Estimates, from a fitted model

Table. ML-estimated elastic constant C44 [gigapascals].
Ca3Si5CoAl9 38.0
CuF5Rb3 12.4
Br4CeCs 7.1
tetragonal B10Eu3Ga29Si4 (P4/nmm, tetragonal) 47.7
La0.22Ni1.78 68
CdK2O6S2 17.6
Li2W 17.3
B2Ir2NY 60
LiF0.8V0.2 49.2
Cu2GeMn 69
TaTm2 34.2
B12Sn 181
F2 1.66
Co2Mn 112
YbLi2B2C 44.0
Nd0.77Ho0.23 19.0
cubic IrSbV (Im-3m, cubic) 70
Ba0.01GeMg0.0094Li0.0006Mn0.98O3 57
Ga3Bi7O15 37.3
DyRh3Ru9 127
Ba0.982Mn0.018O2H2 14.5
BiCuO3 36.4
O2Pd3 43.6
Sb6.15Te0.85Mo3 70